A fitted model's guesses for possibly hypothetical materials (not first-principles results).

| Crystal | Method | Remark | Result |
|---|---|---|---|
| junction between GaAs and In0.0625Al0.125Ga0.8125P, (001) orientation, at the in-plane lattice constant of In0.375Ga0.625As | ML-HSE06+SOC | this method failed a lab check | conduction band offset (In0.0625Al0.125Ga0.8125P relative to GaAs) 0.15 eV |
| junction between InAs0.3125P0.6875 and In0.9375Al0.0625As0.5P0.5, (001) orientation, at the in-plane lattice constant of In0.125Al0.875Sb | ML-HSE06+SOC | this method failed a lab check | conduction band offset (In0.9375Al0.0625As0.5P0.5 relative to InAs0.3125P0.6875) 0.00 eV |
| InAs0.625P0.375/Al0.0625Ga0.9375As0.25Sb0.75 on InP(110) | ML-HSE06+SOC | this method failed a lab check | conduction band offset (Al0.0625Ga0.9375As0.25Sb0.75 relative to InAs0.625P0.375) 0.62 eV |
| junction between GaAs and In0.75Al0.25P, (001) orientation, at the in-plane lattice constant of GaP | ML-HSE06+SOC | this method failed a lab check | conduction band offset (In0.75Al0.25P relative to GaAs) -0.21 eV |
| junction between ZnO and In0.1875Ga0.8125N, (10−10) orientation, at the in-plane lattice constant of ZnO | ML-HSE06+SOC | this method failed a lab check | conduction band offset (In0.1875Ga0.8125N relative to ZnO) -0.16 eV |
| In0.375Ga0.625As0.25P0.75/Zn0.4375Mg0.5625Te on CdSe0.1875Te0.8125(001) | ML-HSE06+SOC | this method failed a lab check | conduction band offset (Zn0.4375Mg0.5625Te relative to In0.375Ga0.625As0.25P0.75) 1.45 eV |
| junction between ZnSe0.25Te0.75 and MgSe, (001) orientation, at the in-plane lattice constant of AlAs0.9375Sb0.0625 | ML-HSE06+SOC | this method failed a lab check | conduction band offset (MgSe relative to ZnSe0.25Te0.75) -0.15 eV |
| junction between InN and Zn0.75Cd0.25Se, (001) orientation, at the in-plane lattice constant of InP | ML-HSE06+SOC | this method failed a lab check | conduction band offset (Zn0.75Cd0.25Se relative to InN) 0.85 eV |
| junction between In0.3125Ga0.6875Sb and In0.75Ga0.25Sb, (001) orientation, at the in-plane lattice constant of InSb | ML-HSE06+SOC | this method failed a lab check | conduction band offset (In0.75Ga0.25Sb relative to In0.3125Ga0.6875Sb) 0.04 eV |
| junction between CdSe0.0625Te0.9375 and Hg0.625Cd0.375Te, (001) orientation, at the in-plane lattice constant of CdTe | ML-HSE06+SOC | this method failed a lab check | conduction band offset (Hg0.625Cd0.375Te relative to CdSe0.0625Te0.9375) -0.68 eV |
| junction between GaSb and InAs0.875P0.125, (001) orientation, at the in-plane lattice constant of InAs | ML-HSE06+SOC | this method failed a lab check | conduction band offset (InAs0.875P0.125 relative to GaSb) -0.85 eV |
| Al0.625Ga0.375As0.25Sb0.75/CdS on GaAs(001) | ML-HSE06+SOC | this method failed a lab check | conduction band offset (CdS relative to Al0.625Ga0.375As0.25Sb0.75) -0.76 eV |
| junction between In0.5625Al0.0625Ga0.375As and GaAs0.3125Sb0.6875, (110) orientation, at the in-plane lattice constant of GaSb | ML-HSE06+SOC | this method failed a lab check | conduction band offset (GaAs0.3125Sb0.6875 relative to In0.5625Al0.0625Ga0.375As) 0.49 eV |
| junction between Si0.84375Ge0.15625 and Si0.90625Sn0.09375, (110) orientation, at the in-plane lattice constant of GaAs | ML-HSE06+SOC | this method failed a lab check | conduction band offset (Si0.90625Sn0.09375 relative to Si0.84375Ge0.15625) 0.03 eV |
| junction between GaAs0.4375Sb0.5625 and MgS, (001) orientation, at the in-plane lattice constant of In0.625Al0.375As | ML-HSE06+SOC | this method failed a lab check | conduction band offset (MgS relative to GaAs0.4375Sb0.5625) 0.62 eV |
| junction between In0.375Ga0.625As0.125Sb0.875 and In0.375Al0.625Sb, (001) orientation, at the in-plane lattice constant of GaSb | ML-HSE06+SOC | this method failed a lab check | conduction band offset (In0.375Al0.625Sb relative to In0.375Ga0.625As0.125Sb0.875) 0.71 eV |
| junction between GaSb and In0.4375Al0.4375Ga0.125As0.8125Sb0.1875, (001) orientation, at the in-plane lattice constant of In0.75Al0.25As | ML-HSE06+SOC | this method failed a lab check | conduction band offset (In0.4375Al0.4375Ga0.125As0.8125Sb0.1875 relative to GaSb) -0.42 eV |
| junction between In0.3125Al0.6875As0.125P0.875 and Si0.625Ge0.375, (001) orientation, at the in-plane lattice constant of Si | ML-HSE06+SOC | this method failed a lab check | conduction band offset (Si0.625Ge0.375 relative to In0.3125Al0.6875As0.125P0.875) 0.00 eV |
| In0.25Al0.75As/ZnS0.375Te0.625 on InP(001) | ML-HSE06+SOC | this method failed a lab check | conduction band offset (ZnS0.375Te0.625 relative to In0.25Al0.75As) 0.02 eV |
| junction between InAs0.875Sb0.125 and InAs0.8125P0.1875, (001) orientation, at the in-plane lattice constant of In0.375Al0.625Sb | ML-HSE06+SOC | this method failed a lab check | conduction band offset (InAs0.8125P0.1875 relative to InAs0.875Sb0.125) 0.09 eV |
| Si0.125Ge0.875/Al0.875Ga0.125As on GaSb(110) | ML-HSE06+SOC | this method failed a lab check | conduction band offset (Al0.875Ga0.125As relative to Si0.125Ge0.875) 0.73 eV |
| junction between InP and AlAs0.5625Sb0.4375, (110) orientation, at the in-plane lattice constant of GaSb | ML-HSE06+SOC | this method failed a lab check | conduction band offset (AlAs0.5625Sb0.4375 relative to InP) 0.84 eV |
| junction between GaAs0.625P0.375 and AlAs0.375Sb0.625, (110) orientation, at the in-plane lattice constant of InP | ML-HSE06+SOC | this method failed a lab check | conduction band offset (AlAs0.375Sb0.625 relative to GaAs0.625P0.375) 0.56 eV |
| Hg0.5Zn0.5Te/CdTe on MgTe(110) | ML-HSE06+SOC | this method failed a lab check | conduction band offset (CdTe relative to Hg0.5Zn0.5Te) 0.55 eV |